# A fitted model's guesses for real and hypothetical materials

## VZrHf14O32 in P1, no. 1
ML-r²SCAN results
saturation magnetic polarisation J_s: 0.027 T

## BaCaNi2Ge4Rh2 in Pn-3, no. 201
ML-r²SCAN results
SOC-corrected formation energy: -0.57 eV per atom

## Rh3CoSr2Si2 in P-6m2, no. 187
ML-r²SCAN results
interband contribution to ε_2 at 0.5 eV: 40.7

## Bi2AgPd8 in C2/m, no. 12
ML-r²SCAN results
elastic modulus: 86 GPa